Rough figures, taken from calculations and perturbed at random

Formula, Space group, System, Method, Remark, Result
4H-SiC, -, B substitutional on Si next to a B substitutional on Si (B(Si)–B(Si)), approximate HSE06, -, pairing energy (energy released on pairing) for B(Si)^-1 + B(Si)^0 → (B(Si)-B(Si))^-1 0.17 eV
monoclinic HfO2, "P21/c, monoclinic", Ti substitutional on Hf next to a N interstitial defect (Ti(Hf)–N(i)), approximate HSE06, Ti_Hf–N_i can rearrange into a lower defect; N_i can rearrange into a lower defect, pairing energy (energy released on pairing) for Ti(Hf)^0 + N(i)^+1 → (Ti(Hf)-N(i))^+1 0.92 eV
Si, -, substitutional Au next to a vanadium interstitial defect, approximate HSE06, -, pairing energy (energy released on pairing) for Au(Si)^0 + vanadium(i)^+2 → (Au(Si)-vanadium(i))^+2 0.92 eV
bixbyite In2O3, Ia-3, Zr on In's site next to a vacancy of In, approximate HSE06, the host may rearrange around Zr_In–v_In(+1), pairing energy (energy released on pairing) for Zr(In)^+1 + V(In)^0 → (Zr(In)-V(In))^+1 1.06 eV